| crystal | symmetry | theory | result |
|---|---|---|---|
| K<sub>4</sub>Tl<sub>2</sub>Ru<sub>3</sub>I<sub>12</sub>Br<sub>6</sub> | I4/mmm | ML-r2SCAN+rVV10 | hole mass 2.0 m_e |
| ordered Ge<sub>0.5</sub>Si<sub>0.5</sub>Se<sub>2</sub> | P2<sub>1</sub>/c | ML-r2SCAN+rVV10 | hole mass 1.9 m_e |
| TlAu<sub>3</sub>O<sub>6</sub> | C2/m | ML-r2SCAN+rVV10 | hole mass 1.9 m_e |
| Mn<sub>3</sub>In<sub>2</sub>Si<sub>3</sub>O<sub>12</sub> | P-1 | ML-r2SCAN+U | hole mass 13 m_e |
| Fe2NF3 | P-1 | ML-r2SCAN+U | hole mass 6 m_e |
| SmBi<sub>2</sub>O<sub>4</sub>I | P4/mmm | ML-DFT-r2SCAN | hole mass 0.8 m_e |
| CoSbS<sub>3</sub> | R-3 | ML-DFT-r2SCAN | hole mass 1.0 m_e |
| BaNiCuF<sub>6</sub> | P312 | ML-DFT-r2SCAN | hole mass 31 m_e |
| Ag<sub>2</sub>MnSiSe<sub>4</sub> | Pc | ML-DFT-r2SCAN | hole mass 2.0 m_e |
| Ti3Rh4As2Sb2 | I-42m | ML-DFT-r2SCAN | hole mass 1.0 m_e |
| BaZnH4 | Pnna | ML-r2SCAN+rVV10 | hole mass 1.2 m_e |
| CaFe<sub>2</sub>TeO<sub>6</sub> | R-3 | ML-DFT-r2SCAN | hole mass 9 m_e |
| CsOsF<sub>4</sub> | Cc | ML-r2SCAN+U | hole mass 14 m_e |
| CaIn<sub>2</sub>TiO<sub>6</sub> | R3 | ML-r2SCAN, averaged at 300 K, over all directions | mean hole mass 5 mₑ |
| MnYCuSe<sub>2</sub>S | Cmcm | ML-DFT-r2SCAN | hole mass 1.2 m_e |
| Sr<sub>2</sub>CaCuF<sub>8</sub> | P-1 | ML-DFT-r2SCAN | hole mass 28 m_e |
| Sr<sub>3</sub>InTlS<sub>6</sub> | Pbam | ML-DFT-r2SCAN | hole mass 1.7 m_e |
| BaLi<sub>2</sub>Te<sub>2</sub> | Pnma | ML-r2SCAN+rVV10 | hole mass 0.7 m_e |
| LaPr(PO4)2 | R-3 | ML-DFT-r2SCAN | hole mass 4 m_e |
| Sr8ZrTi7O24 | I4mm | ML-DFT-r2SCAN | hole mass 1.8 m_e |
| Rb<sub>3</sub>NbHgTe<sub>2</sub>S<sub>4</sub> | C2/c | ML-r2SCAN+rVV10 | hole mass 2.3 m_e |
| B3N3H3F3 | R-3c | ML-r2SCAN+rVV10 | hole mass 1.8 m_e |
| Cs<sub>4</sub>Li<sub>2</sub>Nd<sub>2</sub>ReAg<sub>2</sub>Br<sub>18</sub> | P-1 | ML-r2SCAN+rVV10 | hole mass 5 m_e |
| Tl7Co2Ni3Pd3F23 | Cmmm | ML-r2SCAN+U | hole mass 5 m_e |
| ZnOF | C2 | ML-r2SCAN+U | hole mass 4 m_e |
| RbAs<sub>2</sub>F<sub>7</sub> | P2<sub>1</sub>/c | ML-r2SCAN+rVV10 | hole mass 8 m_e |
| PbO(SbO<sub>4</sub>) | C2/m | ML-r2SCAN+rVV10 | hole mass 4 m_e |
| Mg<sub>3</sub>CrN<sub>4</sub> | P-43m | ML-r2SCAN+rVV10 | hole mass 1.8 m_e |
| Na15Ag5Sb4S16 | P63mc | ML-r2SCAN+rVV10 | hole mass 2.4 m_e |
| NaAg<sub>2</sub>SbCl<sub>6</sub> | R-3 | ML-r2SCAN+rVV10 | hole mass 3 m_e |
| ZrSn<sub>2</sub>S<sub>6</sub> | P-31m | ML-r2SCAN+rVV10 | hole mass 1.0 m_e |
| Sr<sub>2</sub>HfN<sub>3</sub> | P-1 | ML-DFT-r2SCAN | hole mass 2.5 m_e |